Surrogate-model predictions

With ML-estimated r2SCAN+rVV10, we obtain for CsCl-type TmTl(110) on tetragonal Ag2BaGeS4(110) (remark: this method failed a lab check: work of separation) a work of separation of 1.78 J/m². With ML-estimated r2SCAN+rVV10, we obtain for tetragonal Y2BiO2(101) on cubic PbTe(110) (remark: this method failed a lab check: work of separation) a work of separation of 0.74 J/m². With ML-estimated r2SCAN+rVV10, we obtain for C15 NdMg2(111) on hexagonal AlN(0001)A (remark: this method failed a lab check: work of separation) a work of separation of 3.32 J/m². Calculations on MAX-phase V2GaC(10-10) on zircon-type HfSiO4(100) with ML-estimated r2SCAN+rVV10 (remark: this method failed a lab check: work of separation) yield a work of separation of 0.67 J/m². Calculations on trigonal SiTe2(10-10) on hexagonal V2AlC(0001) with ML-estimated r2SCAN+rVV10 yield a work of separation of 3.16 J/m². Calculations on wurtzite-derived Zn2PN3(100) on trigonal SrMg2Sb2(0001) with ML-estimated r2SCAN+rVV10 yield a work of separation of 1.1 J/m². Calculations on orthorhombic RbO(011) on orthorhombic FeSe2(001) with ML-estimated r2SCAN+rVV10 yield a work of separation of 0.49 J/m². Calculations on Fm-3m InTe(100) on I4/mmm Ba2ZnN2(001) with ML-estimated r2SCAN+rVV10 (remark: this method failed a lab check: work of separation) yield a work of separation of 0.78 J/m². Calculations on Im-3m Li(110) on Cc Ga2Se3(010) with ML-estimated r2SCAN+rVV10 (remark: this method failed a lab check: work of separation) yield a work of separation of 1.82 J/m². Calculations on hexagonal MoN(11-20) on hexagonal MoSe2(0001) with ML-estimated r2SCAN+rVV10 (remark: this method failed a lab check: work of separation) yield a work of separation of 1.19 J/m². With ML-estimated r2SCAN+rVV10, we obtain for the interface between Al(111) and B-terminated Ta2B(001) (remark: this method has passed no lab check, and failed one on pairs that react) a work of separation of 3.13 J/m². With ML-estimated r2SCAN+rVV10, we obtain for hexagonal Nb3S4(10-10) on hexagonal MnTe(10-10) (remark: this method failed a lab check: work of separation) a work of separation of 0.85 J/m². Calculations on Pm-3m TmTl(111) on P63mc BeO(0001)A with ML-estimated r2SCAN+rVV10 (remark: this method failed a lab check: work of separation) yield a work of separation of 2.26 J/m². With ML-estimated r2SCAN+rVV10, we obtain for P4/mmm MnPt(110) on Pm-3m TlBr(110) (remark: this method failed a lab check: work of separation) a work of separation of 0.95 J/m². With ML-estimated r2SCAN+rVV10, we obtain for I4/mcm Mo2B(211) on Cmc21 Rb2Se3(010) (remark: this method failed a lab check: work of separation) a work of separation of 1.65 J/m². Calculations on rhombohedral Bi(01-12) on rhombohedral Ni3C(01-12) with ML-estimated r2SCAN+rVV10 yield a work of separation of 2.49 J/m². Calculations on P63/mmc C(0001) on Pm-3m MgAg(111) with ML-estimated r2SCAN+rVV10 yield a work of separation of 0.65 J/m². Calculations on cubic VN(100) on CdSb-type ZnAs(001) with ML-estimated r2SCAN+rVV10 (remark: this method failed a lab check: work of separation) yield a work of separation of 0.87 J/m². With ML-estimated r2SCAN+rVV10, we obtain for MoSi2-type OsAl2(110) on tetragonal BaAl2Te4(100) a work of separation of 1.3 J/m². With ML-estimated r2SCAN+rVV10, we obtain for P63/mmc MnSb(10-10) on Fd-3m YNi2(110) a work of separation of 2.7 J/m². Calculations on Pd(111) on V2O5(001) (shcherbinaite structure) with ML-estimated r2SCAN+rVV10 (remark: this method failed a lab check: a work of adhesion's change between two substrates) yield a work of separation of 0.8 J/m². Calculations on WC-type ZrTe(10-11) on monoclinic Ca3V2O8(100) with ML-estimated r2SCAN+rVV10 (remark: this method failed a lab check: work of separation) yield a work of separation of 1.68 J/m². Calculations on Im-3m Nb(110) on P-3m1 SrMg2Sb2(0001) with ML-estimated r2SCAN+rVV10 (remark: this method failed a lab check: work of separation) yield a work of separation of 1.61 J/m². Calculations on Fm-3m Co2FeGa(100) on I4/mcm Mo2B(001) with ML-estimated r2SCAN+rVV10 yield a work of separation of 5.34 J/m². With ML-estimated r2SCAN+rVV10, we obtain for cubic LaCd(100) on chalcopyrite CaGeN2(001) (remark: this method failed a lab check: work of separation) a work of separation of 3.06 J/m². Calculations on cubic ZrMo2(111) on D03 LaMg3(111) with ML-estimated r2SCAN+rVV10 yield a work of separation of 3.59 J/m². Calculations on Fm-3m Ag(110) on P42/mnm RuIn3(101) with ML-estimated r2SCAN+rVV10 (remark: this method failed a lab check: work of separation) yield a work of separation of 2.08 J/m². With ML-estimated r2SCAN+rVV10, we obtain for tetragonal FePd(001) on cubic CoSi2(111) a work of separation of 4.51 J/m². With ML-estimated r2SCAN+rVV10, we obtain for Hf(0001) on Re-ended ReB2(0001) (rhenium diboride structure) (remark: this method has passed no lab check, and failed one on pairs that react) a work of separation of 5.08 J/m². With ML-estimated r2SCAN+rVV10, we obtain for orthorhombic TiGe2(001) on orthorhombic Ag3Sn(001) a work of separation of 1.58 J/m². Calculations on TaN(10-10) [P-62m] on cubic ZnS(110) with ML-estimated r2SCAN+rVV10 (remark: this method failed a lab check: work of separation) yield a work of separation of 2.39 J/m². Calculations on anti-ThCr2Si2-type La2BiO2(101) on hexagonal Pt2Ge(10-10) with ML-estimated r2SCAN+rVV10 yield a work of separation of 1.85 J/m².